Surrogate-model predictions for materials that may not exist.

compound; symmetry; system; method; remark; result
P-43m Cu3TaS4(110) on F-43m ZnS(100); -; -; ML-r2SCAN+rVV10; this method failed a lab check; work of separation W_sep 0.9 J/m2
In0.125Al0.125Ga0.75N/In0.25Al0.75N on GaN(10−10); -; -; ML-HSE06 with spin–orbit coupling; this method failed a lab check; CBO (second layer − the first layer) 0.2 eV
tetragonal CuAl₃P₂Se₂; P-4m2, no. 115; -; ML-HSE06; -; electronic dielectric constant 6.7
FeBeSi; I4mm; interstitial Si, in the growth that favours it most; ML-r2SCAN with HSE06 band edges; further charges may be stable; defect formation energy E^f for a mid-gap Fermi level 5.9 eV
tetragonal KNaAgAsS₄; I-4, no. 82; -; ML-r2SCAN+rVV10; -; predicted bandgap energy 1.6 eV
monoclinic CaMg₂As₂; Pm, no. 6; -; ML-r2SCAN+rVV10; without LO-TO splitting; maximum zone-center phonon frequency (no LO-TO splitting) 302 cm⁻¹
GaAs/Al₀.₀₆₂₅Ga₀.₉₃₇₅As₀.₇₅P₀.₂₅ heterojunction grown on GaP₀.₅Sb₀.₅(001); -; -; ML-HSE06 with spin–orbit coupling; this method failed a lab check; VBO (first layer − the second layer) 0.1 eV
Ir5Si3; P63/mmc; -; ML-r²SCAN; -; G 93 GPa
monoclinic MnAl₃Sn₃Bi₃Au₈; C2/m, no. 12; (31-1) surface; ML-r²SCAN; -; workfunction 4.4 eV
AgAl3As2Te2; P-4m2; -; ML-r²SCAN; -; bulk elastic modulus 59 GPa
rhombohedral LaYMgBi₂P₂; R3m, no. 160; neutral missing Bi atom (v_Bi), bismuth-rich environment; ML-r2SCAN+rVV10; -; defect formation enthalpy ΔH_f 0.7 eV
TiN(001) on LaAlO3(11−20) (rhombohedral perovskite structure); -; -; ML-r2SCAN+rVV10 with HSE06 band edges; -; n-type SBH 0.8 eV